## orthorhombic TiBeB (Imma, #74)
ML-r²SCAN results
estimated energy gap: 0.00 eV

## tetragonal U2Nb6Mo4N9(001) slab (I-4m2, #119)
ML-PBEsol results
work function φ: 2.82 eV